Properties predicted by machine learning for possibly hypothetical materials (not simulated directly)

formula; space group; method; result
K₄CoO₃; Cc; ML-r²SCAN+U; electron effective mass 0.62 m_e
Li4Mn3Ti(PO4)4; Pm; ML-HSE06; estimated band gap 2.80 eV